CuMgRh2 (C2/m) by ML-DFT (r2SCAN) -> formation energy -0.18 eV per atom
a-Si-Al-Ta-O (cation ratio Si:Al:Ta = 89:6:5) by an ML model of a learned potential -> mass density ρ_m 2.44 g/cm^3
Al5Au3CuLa2Sn (P-4m2) by ML-DFT (r2SCAN) -> compression modulus 98 GPa
InP/In0.0625Al0.75Ga0.1875As heterostructure (substrate: GaP(001)) by ML-HSE06 + SOC (remark: this method failed a lab check) -> valence-band edge of InP above that of In0.0625Al0.75Ga0.1875As 0.07 eV
Ge6PdYb2 (Amm2) by ML-DFT (r2SCAN) -> compression modulus 75 GPa
B6O14Sr5 (P1) by ML-DFT (r2SCAN) -> high-frequency dielectric constant 2.72
P2/c InTaO4(010) on P4mm PbTiO3(100), fit 2 by ML-r2SCAN+rVV10 with HSE06 band edges -> valence-band edge of InTaO4 above that of PbTiO3 -1.59 eV
KLiSn2Te3 (P63mc) by ML-hybrid DFT (HSE06) -> estimated E_g 1.27 eV
cadmium orthosilicate(100) surface (Pnma), from the bulk band edges by ML-DFT (r2SCAN) -> E_vac − E_VBM 6.14 eV
LaPt5 on c-BN(001) by ML-r2SCAN with HSE06 band edges (remark: this method failed a lab check) -> n-type SBH 4.01 eV
Al0.75Ga0.25As/AlAs0.4375P0.1875Sb0.375 heterostructure (substrate: GaAs(001)) by ML-HSE06 + SOC (remark: this method failed a lab check) -> conduction-band edge of AlAs0.4375P0.1875Sb0.375 above that of Al0.75Ga0.25As -0.20 eV
a-Te-Sn-Si (20 at.% Sn and 18 at.% Si, balance Te) by an ML model of a learned potential -> mass density ρ_m 5.14 g/cm^3